# A fitted model's guesses for known or invented materials

Within ML-r²SCAN+rVV10, amorphous silicon zirconium boron oxide (Zr/(Si+Zr+B) = 0.16, B/(Si+Zr+B) = 0.09) (remark: a learned potential made the glass) is found to have an elastic modulus of 61 GPa. hexagonal ZrB₂(10-11) on an orthorhombic K₂Se₃(110) substrate was studied in ML-r²SCAN+rVV10 (remark: this method failed a lab check), where its work of interfacial separation equals 1.55 J/m². The (010) surface plane of nickel(II) selenide [Cmcm] was studied in ML-r2SCAN, where its work function equals 5.25 eV. Within ML-r²SCAN with HSE06 band edges, Sb-site C (C_Sb) in Ca₂YPaSb₄ [P2/m] (remark: further charges may be stable) is found to have a (0/1-) CTL above the VBM of 0.00 eV. Within ML-r2SCAN, Si(110) with a BaSi₆ overlayer, with Ag segregation is found to have a γ_int of 0.48 J/m². Within ML-r2SCAN, Tb6Ga5 [P4/mmm] is found to have a formation energy of -0.60 eV per atom. Within ML-r²SCAN+rVV10 with HSE06 band edges, tetragonal CdZnTe₂(100) [zincblende (110)]/cubic RbCaF₃(100) is found to have a valence band offset of CdZnTe₂ with respect to RbCaF₃ of 4.39 eV. Within ML-r2SCAN, Zn at infinite dilution in indium [Fd-3m] is found to have a ΔH_sol (elemental solute reference) of 0.41 eV. Within ML-HSE06 + SOC, Zn0.1875Mg0.8125Se0.9375Te0.0625/AlAs on In0.5Ga0.5P(001) (remark: this method failed a lab check) is found to have a valence band offset of Zn₀.₁₈₇₅Mg₀.₈₁₂₅Se₀.₉₃₇₅Te₀.₀₆₂₅ with respect to AlAs of -0.87 eV. Within ML-r2SCAN, Sr₃MgSn₄O₁₂ [Pm] is found to have a static dielectric constant κ of 15.3. amorphous niobium lanthanum tellurium oxide (La/(Nb+La+Te) = 0.19, Te/(Nb+La+Te) = 0.18) was studied in ML-r²SCAN with HSE06's shift (remark: a learned potential made the glass; this method failed a lab check), where its predicted E_g (Tauc) equals 4.05 eV. the interface between MnLa and a-Al₂O₃ was studied in ML-r2SCAN (remark: a learned potential made the glass), where its work per unit area to separate the interface without relaxation equals 2.59 J/m². The (3-2-12) surface plane of Ti₆NiC₆N [R-3] was studied in ML-r2SCAN, where its work function equals 4.30 eV. Within ML-HSE06, SrTiSi₂O₇ [C2] is found to have a predicted band-gap energy of 4.78 eV. Within ML-r²SCAN+rVV10, Fe(110) on NiSi2(111) (fluorite structure) (remark: this method failed a lab check) is found to have a work of separation (WoS) of 3.59 J/m². Within ML-r2SCAN, V₂₁Ta₂₈C₃₄ [R3] is found to have a formation energy of -0.65 eV per atom. Within ML-r²SCAN+rVV10, single-layer WSSe (S side down) contacted by HfSiS is found to have an energy per unit area to separate the interface into unrelaxed slabs of 0.29 J/m². Within ML-r²SCAN+rVV10, amorphous Si61Y23La16 oxynitride with 40% N (remark: a learned potential made the glass) is found to have an elastic modulus of 115 GPa. Within ML-r²SCAN+rVV10, single-layer SnSe₂ contacted by 1T-TaSe₂ is found to have an energy per unit area to separate the interface into unrelaxed slabs of 0.25 J/m². Hf₂ReSn₃Pt₁₀ [P4/mmm] was studied in ML-r²SCAN+rVV10, where its shear modulus μ equals 76 GPa. Within ML-r²SCAN+U, tetragonal spinel zinc manganite is found to have an electron band mass of 1.23 m_e. Within ML-r²SCAN+rVV10 with HSE06 band edges, an Ag(111) coating on Ga₂O₃(100) (β-gallia structure) is found to have an n-type barrier height of 0.50 eV. Within ML-r2SCAN, amorphous tantalum aluminum silicon oxide (Al/(Ta+Al+Si) = 0.34, Si/(Ta+Al+Si) = 0.25) (remark: a learned potential made the glass) is found to have a per-atom formation energy of -2.99 eV per atom. Within ML-RPBE, the (111) surface plane of ordered Sn₀.₅Ge₀.₅O₂ [P2/c] is found to have an E_ads(Cl) from RPBE of 0.43 eV. Within ML-r²SCAN+rVV10, cubic NbRuSb(110) on a tetragonal BaSrTi₂O₆(100) [perovskite (110)] substrate (remark: this method failed a lab check) is found to have a work of interfacial separation of 1.81 J/m². GaAl₂₆P₂₇ [F-43m] was studied in ML-HSE06 with spin-orbit coupling where it matters, averaged at 300 K, over all directions, where its HSE06 mean hole effective mass m_h* equals 0.69 m_e. Within ML-r²SCAN+rVV10, the (102) surface plane of Na₄GeTe₄ [I-42m] is found to have a surface energy per unit area of 0.31 J/m². Within ML-r2SCAN, Y₂NiIn₃ [Cm] is found to have a predicted band-gap energy of 0.00 eV. Within ML-r2SCAN, the (221) surface plane of YIr₃ [Pm-3m] is found to have a work function of 3.89 eV. Within ML-HSE06, Ir on W's site in ZnWO4 [P2/c] (remark: further charges may be stable) is found to have a (0/1-) CTL above the VBM of 1.54 eV. the InGaAs (18.75% In)/Al₀.₈₇₅Ga₀.₁₂₅As₀.₈₇₅P₀.₁₂₅ interface, strained to In₀.₆₂₅Ga₀.₃₇₅P (001) was studied in ML-HSE06 + SOC (remark: this method failed a lab check), where its conduction band offset of Al₀.₈₇₅Ga₀.₁₂₅As₀.₈₇₅P₀.₁₂₅ with respect to In₀.₁₈₇₅Ga₀.₈₁₂₅As equals 0.36 eV. Within ML-HSE06 + SOC, the AlGaAs (25% Al)/AlGaAs (93.75% Al) interface, strained to Zn₀.₆₂₅Cd₀.₃₇₅Se (001) (remark: this method failed a lab check) is found to have a conduction band offset of Al₀.₉₃₇₅Ga₀.₀₆₂₅As with respect to Al₀.₂₅Ga₀.₇₅As of 0.11 eV.